triclinic RuLuBa2O6 (P1, No. 1); ML-r2SCAN (remark: without LO-TO splitting); highest-frequency Γ mode without LO–TO splitting: 763 cm^-1
trigonal Hg7BeAc8RbCs7Se24 (P-3m1, No. 164); ML-r2SCAN+rVV10 (remark: without LO-TO splitting); highest-frequency Γ mode without LO–TO splitting: 330 cm^-1
YHf3BCN (Cmcm); ML-r2SCAN (remark: without LO-TO splitting); highest-frequency Γ mode without LO–TO splitting: 702 cm^-1
monoclinic C12H20Ge2O2 (P2_1/c, No. 14); ML-r2SCAN+rVV10 (remark: without LO-TO splitting); highest-frequency Γ mode without LO–TO splitting: 3165 cm^-1
tetragonal V2CaO4 (I4_1/a, No. 88); ML-PBEsol+U (remark: without LO-TO splitting); highest-frequency Γ mode without LO–TO splitting: 646 cm^-1
cubic YLa2O3 (Im-3m, No. 229); ML-r2SCAN (remark: without LO-TO splitting); highest-frequency Γ mode without LO–TO splitting: 420 cm^-1
orthorhombic EuKBr3 (Pbca, No. 61); ML-r2SCAN+rVV10 (remark: without LO-TO splitting); highest-frequency Γ mode without LO–TO splitting: 161 cm^-1
monoclinic Mg3Sr2F10 (C2/m, No. 12); ML-r2SCAN (remark: without LO-TO splitting); highest-frequency Γ mode without LO–TO splitting: 541 cm^-1
cubic Au3Th3Sb4 (I-43d, No. 220); ML-r2SCAN (remark: without LO-TO splitting); highest-frequency Γ mode without LO–TO splitting: 158 cm^-1
monoclinic RuGd3O6 (P2_1/c, No. 14); ML-r2SCAN (remark: without LO-TO splitting); highest-frequency Γ mode without LO–TO splitting: 643 cm^-1
hexagonal AlMgGd3S7 (P6_3, No. 173); ML-r2SCAN+rVV10 (remark: without LO-TO splitting); highest-frequency Γ mode without LO–TO splitting: 490 cm^-1
triclinic Hf2CdSrO6 (P-1, No. 2); ML-HSE06 (remark: without LO-TO splitting); highest-frequency Γ mode without LO–TO splitting: 732 cm^-1
tetragonal Y2TbO4Br (P4/mmm, No. 123); ML-r2SCAN (remark: without LO-TO splitting); highest-frequency Γ mode without LO–TO splitting: 581 cm^-1
AlAsO4 (Cmmm); ML-r2SCAN (remark: without LO-TO splitting); highest-frequency Γ mode without LO–TO splitting: 854 cm^-1
hexagonal Cu3V4Be3Ge2 (P-6m2, No. 187); ML-r2SCAN (remark: without LO-TO splitting); highest-frequency Γ mode without LO–TO splitting: 541 cm^-1
monoclinic Ti3GaN4 (Pm, No. 6); ML-r2SCAN (remark: without LO-TO splitting); highest-frequency Γ mode without LO–TO splitting: 653 cm^-1
orthorhombic AgClO4·H2O (Pbca, No. 61); ML-r2SCAN+rVV10 (remark: without LO-TO splitting); highest-frequency Γ mode without LO–TO splitting: 3647 cm^-1
orthorhombic Hf3Zn3GaF21 (Cmc2_1, No. 36); ML-PBE0 (remark: without LO-TO splitting); highest-frequency Γ mode without LO–TO splitting: 677 cm^-1
monoclinic VTaGe4 (C2/m, No. 12); ML-r2SCAN (remark: without LO-TO splitting); highest-frequency Γ mode without LO–TO splitting: 287 cm^-1
Ba4Sr2Cd2AgAs5 (Pmm2); ML-r2SCAN+rVV10 (remark: without LO-TO splitting); highest-frequency Γ mode without LO–TO splitting: 181 cm^-1
tetragonal RuCrSr2O6 (P4/mcc, No. 124); ML-r2SCAN+U (remark: without LO-TO splitting); highest-frequency Γ mode without LO–TO splitting: 775 cm^-1
cubic GaPdFeHf (F-43m, No. 216); ML-r2SCAN (remark: without LO-TO splitting); highest-frequency Γ mode without LO–TO splitting: 216 cm^-1
rhombohedral Cs6OBr3 (R-3c, No. 167); ML-r2SCAN (remark: without LO-TO splitting); highest-frequency Γ mode without LO–TO splitting: 236 cm^-1
orthorhombic CoLi2Ge2SbO10 (Pnma, No. 62); ML-r2SCAN (remark: without LO-TO splitting); highest-frequency Γ mode without LO–TO splitting: 896 cm^-1